Surrogate-model predictions

Within ML-HSE06 hybrid DFT, Ga on Zn's site next to Na on In's site in InGaZnO4 (space group P2/m) (an ordered alloy) (remark: shallow levels aren't counted) is found to have a transition level above valence band (0/-1) of 0.62 eV. Interstitial Cl next to interstitial O in α-Al2O3 (space group R-3c) was studied in ML-estimated HSE06 hybrid DFT (remark: shallow levels aren't counted), where its transition level above valence band (-2/-3) equals 5.17 eV.